According to ML-r2SCAN+rVV10 with HSE06 band edges, I-43d Bi4Ge3O12(100) on Pnma Sb2S3(100) has a valence-band offset (film minus the substrate) of -1.86 eV.